{"compound": "Zn3Cd9Te8S4", "space_group": "Cc", "system": "interstitial S", "method": "ML-HSE06 hybrid DFT", "remark": "further charges may be stable", "(+/0) defect level above the top of the valence band [eV]": 0.11}
{"compound": "amorphous Sn37Si31Zn25Ta7 oxide", "method": "ML-r2SCAN+rVV10", "remark": "a learned potential made the glass", "Young's modulus of elasticity [GPa]": 94}
{"compound": "BaLa₂CuO₅(001)", "space_group": "#62", "system": "from the bulk band edges", "method": "ML-HSE06 hybrid DFT", "ionisation energy [eV]": 4.69}
{"compound": "β-Ga₁.₇₅In₀.₂₅O₃–β-Al₀.₂₅In₀.₂₅Ga₁.₅O₃ heterointerface on a (2̄01) β-Al₀.₅Ga₁.₅O₃ substrate", "method": "an ML model of a dielectric-dependent hybrid + spin-orbit coupling", "remark": "this method failed a lab check", "conduction band discontinuity ΔEc (positive if higher in β-Al₀.₂₅In₀.₂₅Ga₁.₅O₃) [eV]": 0.16}
{"compound": "Ba₂GaNbO₆", "space_group": "#225", "system": "Si substitutional on Ga (Si_Ga), in the growth limit that most favours this defect", "method": "ML-r2SCAN with HSE06 band edges", "remark": "further charges may be stable", "E_form (EF at midgap) [eV]": 0.86}
{"compound": "Zn₁₈Cu₃Ni₂Pd", "space_group": "#12", "method": "ML-r2SCAN meta-GGA", "plasma frequency [eV]": 6.66}
{"compound": "Mg₀.₈₁₂₅Cd₀.₁₈₇₅Te–CdTe₀.₈₇₅S₀.₁₂₅ heterointerface on a (001) MgS₀.₃₁₂₅Te₀.₆₈₇₅ substrate", "method": "ML-HSE06 + spin-orbit coupling", "remark": "this method failed a lab check", "valence band discontinuity ΔEv (positive if higher in Cd₀.₁₈₇₅Mg₀.₈₁₂₅Te) [eV]": -0.49}
{"compound": "ordered TiSn₀.₅Si₀.₅", "space_group": "#11", "method": "ML-r2SCAN meta-GGA", "mean linear CTE at 300 K [10⁻⁶/K]": 10.2}
{"compound": "Cs₂Li₂In₆Se₁₁", "space_group": "#82", "method": "ML-HSE06 hybrid DFT", "estimated bandgap energy [eV]": 2.36}
{"compound": "Y₂RuCuC", "space_group": "#123", "method": "ML-HSE06 hybrid DFT", "estimated bandgap energy [eV]": 0.00}
{"compound": "La₂MnPd₉", "space_group": "#123", "method": "ML-r2SCAN meta-GGA", "shear modulus G [GPa]": 42.2}
{"compound": "Sr₈O₇(100)", "space_group": "#123", "method": "ML-r2SCAN+rVV10", "surface formation energy [J/m2]": 0.59}
{"compound": "1T-TaSe₂ contact to single-layer PbI₂", "method": "ML-r2SCAN+rVV10", "unrelaxed separation energy per unit area [J/m2]": 0.21}
{"compound": "K₂ZrSeO₆(112̄3)", "space_group": "#148", "method": "an ML model of the study of adsorption in HSE06+D4 (starting from r2SCAN's structures)", "HSE06-D4 adsorption energy of H₂O [eV]": -1.06}
{"compound": "YLuO₃–Ag₀.₅Na₀.₅SbO₃ heterointerface on a (001) SrTiO₃ substrate", "method": "an ML model of a dielectric-dependent hybrid + spin-orbit coupling", "remark": "this method failed a lab check", "valence band discontinuity ΔEv (positive if higher in YLuO₃) [eV]": -0.14}
{"compound": "Li in the Cu matrix (T = 650 K)", "method": "ML-r2SCAN meta-GGA", "free energy of grain boundary segregation [eV]": -0.24}
{"compound": "HgGa₄Sb₄Te", "space_group": "#82", "method": "ML-QSGW", "estimated bandgap energy [eV]": 0.65}
{"compound": "amorphous Fe64Si19B17", "method": "ML-r2SCAN meta-GGA", "remark": "a learned potential made the glass; the modulus is about 15% above a fully relaxed glass's", "Young's modulus of elasticity [GPa]": 180}
{"compound": "Cr₃Cl₅F", "space_group": "#65", "method": "ML-r2SCAN+U", "remark": "without LO-TO splitting", "highest optical phonon frequency at Γ [1/cm]": 426}
{"compound": "Y₂Fe₃Ru", "space_group": "#166", "method": "ML-r2SCAN meta-GGA", "plasma frequency [eV]": 3.09}
{"compound": "MoAl₅ on InP (100)", "method": "ML-r2SCAN meta-GGA", "γ_int [J/m2]": 0.92}
{"compound": "Sc₃Ga₃BiBO₁₂(301̄)", "space_group": "#11", "system": "from the bulk band edges", "method": "ML-HSE06 hybrid DFT", "ionisation energy [eV]": 7.29}
{"compound": "CsNbO₂F₂", "space_group": "#38", "method": "ML-r2SCAN meta-GGA", "total (electronic + ionic) dielectric constant": 16.7}
{"compound": "Mg-terminated KMgF₃ (001)–Os (0001) interface", "method": "ML-r2SCAN+rVV10", "remark": "this method failed a lab check", "work of separation W_sep [J/m2]": 0.56}